Estimates, from a fitted model

Columns: ML-estimated lattice constant [Å]; ML-estimated bulk modulus [GPa]; ML-estimated formation enthalpy [eV/atom]
K2BaGeO4 [P63cm] | 7.75 54 -2.36
Pr1.29Ce1.71Ag0.81SnS7 [P63] | 10.53 61 -1.74
Cu2Zn0.46Mg0.54SnS4 [I-4] | 5.643 70 -0.67
Co2Ti0.78Ta0.22Sn [Fm-3m] | 6.37 170 -0.37
Nd2Ag9P7Rh3 [P-6] | 8.93 110 -0.49
MnSm2Te4 [I-43d] | 10.78 46 -1.31
CeRu2B2C [I4/mmm] | 3.903 190 -0.55
Ga4Ti3Te12 [I-43d] | 9.34 28 -0.61